Bi4S3Se3 (R3m) / ML-r2SCAN+rVV10 / electron mass (in the ab plane) 0.179 m_e